Machine-learning estimates, not calculations

With estimated hybrid DFT (HSE06), we obtain for the K$_{Hf}$–F$_{i}$ center in zircon-type HfSiO$_{4}$ (remark: shallow levels aren't counted) a (0/-) defect level above the top of the valence band of 1.12 eV.
Calculations on the C$_{Al}$–Mn$_{Al}$ center in wurtzite AlN with estimated hybrid DFT (HSE06) (remark: shallow levels aren't counted) yield a (0/-) defect level above the top of the valence band of 4.37 eV.